ML estimates for materials that may not exist.

ML-r2SCAN run on La₈NPt₃S₃ in R-3m finished: lowest plasmon = 11.4 eV
ML-r2SCAN run on Sc3AlSnRhW3 in R3 finished: highest plasma frequency = 2.57 eV
ML-r2SCAN run on SrGd2ZrO6 in R3 finished: hole mass (along c) = 6.6 m_e
ML-r2SCAN run on Ta5VMo6 in Immm finished: interband ε2 (1.5 eV) = 22.4
ML-r2SCAN run on (2 1 1)-oriented CoIn surface in Pm-3m finished: tensile surface stress averaged over directions = 1.73 N/m
ML-r2SCAN run on Ca₃Mg₂AgAu₂In in Amm2 finished: formation energy with spin-orbit coupling = -0.58 eV/atom
ML-r2SCAN run on HfZr₄Cu₈Au₅ in Cmm2 finished: log moment slope with log volume = 1.60
ML-r2SCAN run on Ba₂Cu₃AuSb₄ in P-4m2 finished: highest plasma frequency = 4.96 eV
ML-r2SCAN run on Y₂Pd₃AlSi₄ in P-4m2 finished: elastic constant (C33) = 197 GPa
ML-r2SCAN+U run on Ba2YMn2F11 in P32 finished: distance to the next conduction band of its spin = 0.73 eV
ML-r2SCAN run on HfMg₄Si₂Bi₂As₄Rh₂ in I-42d finished: hole mass (in the ab plane) = 0.54 m_e
ML-r2SCAN run on MgCrO(AsO₄) in P2₁2₁2₁ finished: highest phonon frequency = 929 cm-1
ML-r2SCAN+rVV10 run on GeSe in Pmma finished: interband ε2 (0.5 eV) = 3.79
ML-DD-r2SCANH with spin-orbit coupling run on Ga₂PbI₈ in Pnma finished: excess of the least direct gap over the band gap by DD-r2SCANH = 0.025 eV
ML-r2SCAN+rVV10 run on YAu4Bi5 in C2/m finished: reflectance (550 nm) = 62.9 %
ML-r2SCAN run on Sr₂Pt₄Au₃Al in P-4m2 finished: formation energy with spin-orbit coupling = -0.67 eV/atom
ML-r2SCAN run on Th₅Ge₃ in I4/mcm, neutral Th-site vacancy (V_Th), thorium-rich environment finished: change of net moment = 0.00 μB
ML-r2SCAN run on La₃ScMg₂ in Cmmm finished: lowest plasma frequency = 2.21 eV
ML-r2SCAN run on CsF₃S₂O₄ in P2₁/c finished: distance to the next valence band = 0.001 eV
ML-r2SCAN run on Li₇Nb₇WO₂₄ in R3 finished: net magnetic moment = 0.000 μB per atom
ML-r2SCAN+rVV10 run on R-3m Sb2Te3(0001) on P-4m2 InGaSb2(001) [zincblende (100)] finished: shortest distance across = 3.11 Å
ML-r2SCAN run on ZrMnNiAgSn₂ in P-3m1 finished: elastic constant (C44) = 32.3 GPa
ML-r2SCAN run on Lu₃Si₂₃ in Pm-3n finished: states at Fermi level = 0.256 per eV per atom
ML-r2SCAN run on KRbPa₂B₄O₁₂ in P-3 finished: hole mass (along c) = 5.2 m_e